Values estimated by a neural network for known or invented materials (not calculations).

crystal & symmetry & functional & electron Frohlich coupling \\
\hline
Ac3Ag4Bi7Te2P2 & P-4m2 & ML-r2SCAN+rVV10 and r2SCAN & 0.36 \\
VOH3 & Cmcm & ML-r2SCAN+rVV10 and r2SCAN & 1.0 \\
Ba3Y(BSe3)3 & P4/nmm & ML-r2SCAN meta-GGA & 2.3 \\
TlTbO2 & R-3m & ML-r2SCAN+rVV10 and r2SCAN & 1.7 \\